The numbers that follow are not calculations or measurements: all are machine-learned estimates of what the specified method would give. Some random noise has been added.

We report the ML-predicted r2SCAN meta-GGA work of separation after relaxation for molybdenum monocarbide (10-11) coated with indium (101), with S at 5.5 atoms per nm² at the boundary (remark: not checked against measurements) as 0.8 J m-2.
The short answer is that the ML-predicted r2SCAN meta-GGA relaxed interfacial work of separation for platinum (111) on O-ended PtCoO2 (0001) with 1.3e15 S atoms per square centimetre trapped beneath the film (remark: not checked against measurements) is about 0.1 J m-2.
For Sr-ended strontium molybdate(IV) (001) coated with copper (001), with an amount of N equivalent to 0.85 ML at the boundary (remark: not checked against measurements), ML-predicted r2SCAN meta-GGA gives the interfacial work of separation (both surfaces relaxed, impurity retained by the one that binds it more strongly) as 0.03 J m-2.
The work of separation (relaxed separated slabs minus the joined interface, per unit area, with the impurity on its preferred side) for the strontium (111)/TaN-ended ditantalum nitride (-12-11) stack with S at 4.9 atoms per nm² between the layers (remark: not checked against measurements), according to ML-predicted r2SCAN meta-GGA, is about 1.34 J m-2.
The ML-predicted r2SCAN+rVV10 result for the relaxed interfacial work of separation of a layer of barium (110) on a substrate of ditantalum silicide (112) with B at a coverage of 1.38 ML sandwiched between them (remark: this method has passed no lab check, and failed one on pairs that react) is 2.3 J m-2.
In the case of tungsten (110) deposited over H impurities at 3.4e14 cm⁻² on niobium pentoxide (110) (remark: this method failed a lab check: a work of adhesion's change between two substrates), the impurity-modified work of separation from ML-predicted r2SCAN+rVV10 is 1.50 J m-2.
When lead (111) in contact with B-ended zirconium diboride (0001) across an interface containing a sheet density of 7.7e14 S atoms per cm² (remark: not checked against measurements) is treated with ML-predicted r2SCAN meta-GGA, the work of separation (relaxed separated slabs minus the joined interface, per unit area, with the impurity on its preferred side) is 0.8 J m-2.
